# Approximate values from a learned model for materials that may not exist (not first-principles results)

| Crystal | Space group | System | Theory | Remark | Result |
|---|---|---|---|---|---|
| AuI(001) [P42/ncm] deposited on SrBi2O4(100) [C2/m] | - | - | ML-r2SCAN+rVV10 with HSE06 band edges | - | barrier height for holes going from the film to the substrate 0.49 eV |
| amorphous HfO2/La3Y interface | - | - | ML-r²SCAN | a learned potential made the glass | work per unit area to separate the interface without relaxation 3.30 J m-2 |
| Ti6Ir4CN3(001) surface | Pmm2 | - | ML-r²SCAN | - | E_vac − E_F 3.96 eV |
| amorphous Ti0.8Zr0.2O2/Si interface | - | - | ML-r2SCAN with hybrid band edges | a learned potential made the glass; this method failed a lab check | barrier height for electrons going from the semiconductor to the insulator 0.18 eV |
| CaMgBe4N4 | P-3m1 | - | ML-r²SCAN | - | electronic part of the relative permittivity at the r²SCAN level 4.78 |
| BaSi(AsO4)2 | C2/m | O self-interstitial (O(i)) | ML-HSE | further charges may be stable | trap level E_t − E_v (+/0) 1.77 eV |
| CuZn(110) on SrF2(110) (fluorite structure) | - | - | ML-r2SCAN+rVV10 with HSE06 band edges | - | Schottky barrier height for electrons 3.88 eV |
| non-crystalline FeCaYGa (atomic ratio Fe:Ca:Y:Ga = 58:26:8:8) | - | - | ML-r²SCAN | a learned potential made the glass | density ρ 4.59 g cm⁻³ |
| W(110) on Hf-ended SrHfO3(101) (orthorhombic perovskite structure) | - | - | ML-r2SCAN+rVV10 | this method failed a lab check | W_sep 1.88 J m-2 |
| film of BaSrTi2O6(100) [I4mm] [perovskite (110)] on AlN(10-10) [P63mc] | - | - | ML-r2SCAN+rVV10 | this method failed a lab check | W_sep 1.95 J m-2 |
| LaCu5Al2 | Immm | - | ML-r²SCAN | - | plasma energy ħω_p 5.45 eV |
| interface of In0.375Al0.1875Ga0.4375As with In0.6875Al0.25Ga0.0625P, pseudomorphic on InP(110) | - | - | ML-HSE06 + spin-orbit coupling | this method failed a lab check | barrier height for electrons going from the first layer to the second layer 0.31 eV |
| Nb6NiRh | Pm-3 | (201) surface | ML-RPBE | - | RPBE-calculated adsorption energy E_ads for CO -2.28 eV |
| CsScZr2Se6(0001) surface | P312 | - | ML-r2SCAN+rVV10 | - | ionization potential (IP) 3.10 eV |
| A15 tungsten | - | single silicon impurity atom | ML-r²SCAN | - | solution energy relative to the elemental solute 0.19 eV |
| ZnWO4(010) [P2/c] deposited on RbI(110) [Fm-3m] | - | - | ML-r2SCAN+rVV10 with HSE06 band edges | - | barrier height for holes going from the film to the substrate -1.43 eV |
| W(111)/ML PdS2 junction | - | - | ML-r2SCAN+rVV10 with HSE06 band edges | this method failed a lab check | Schottky barrier height for electrons 1.31 eV |
| KCeSiO4 | P21 | - | ML-r2SCAN+rVV10 | without LO-TO splitting | highest-frequency Γ mode without LO–TO splitting 983 cm-1 |
| YBa2N3 | P-3m1 | (10-12) surface | an ML model of the study of adsorption in HSE06+D4 (starting from r2SCAN's structures) | - | ΔE_H* (HSE06+D4) -1.24 eV |
| Rb2Tc3Se6 | C2/c | - | ML-r2SCAN+rVV10 | without LO-TO splitting | highest-frequency Γ mode without LO–TO splitting 307 cm-1 |
| Cs2Te9Mo6O9 | Cmmm | - | ML-r2SCAN+rVV10 | - | ΔE_f -1.31 eV/atom |
| Fe2VSi | Amm2 | - | ML-GGA-PBEsol | - | intrinsic resistivity at 300 K 51 uOhm cm |
| MgCaTe2 | Cm | Li replacing Ca (Li(Ca)) | ML-r2SCAN+rVV10 with HSE06 band edges | further charges may be stable | trap level E_t − E_v (0/-) 0.37 eV |
| Fe2MnAl | Immm | - | ML-r²SCAN | - | plasma energy ħω_p 3.72 eV |
| TaBe3 | R-3m | - | ML-r²SCAN | - | incompressibility 171 GPa |
| MgSn(SbO4)2 | C2/m | - | ML-r²SCAN | without LO-TO splitting | highest-frequency Γ mode without LO–TO splitting 800 cm-1 |
| Si–Nb–Zr–Ti–O glass (17.8 at.% Si, 8.9 at.% Nb, 3.2 at.% Zr, 1.9 at.% Ti and 68.2 at.% O) | - | - | ML-r2SCAN+rVV10 | a learned potential made the glass | density ρ 3.13 g cm⁻³ |
| Sn5PtZn4 | Cm | - | ML-r²SCAN | - | ΔE_f -0.07 eV/atom |
| Cu8PdAl15O32 | C2/m | - | ML-r2SCAN+U | - | shear modulus μ 91 GPa |
| Pd4Al3Si | R3 | - | ML-r²SCAN | - | ΔE_f -0.79 eV/atom |
| β-Al0.75In0.25GaO3/β-Al1.25Ga0.75O3 on β-Al1.5In0.5O3(−201) | - | - | an ML model of a dielectric-dependent hybrid + spin-orbit coupling | this method failed a lab check | barrier height for holes going from the first layer to the second layer 0.33 eV |
| VN(100)/ML ZrNCl junction | - | - | ML-r2SCAN+rVV10 with HSE06 band edges | this method failed a lab check | Schottky barrier height for electrons 0.09 eV |